Surrogate-model predictions

{"formula": "monoclinic HfO₂", "case": "Fe_{Hf}-Fᵢ pair", "xc": "estimated hybrid DFT (HSE06)", "association energy (positive means attraction) for neutral defects [eV]": 0.64}
{"formula": "wurtzite GaN", "case": "Be_{Ga}-Mo_{Ga} pair", "xc": "ML-hybrid DFT (HSE06)", "association energy (positive means attraction) for (Be_{Ga}–Mo_{Ga})⁺² formed from Be_{Ga}⁻¹ + Mo_{Ga}⁺³ [eV]": 1.41}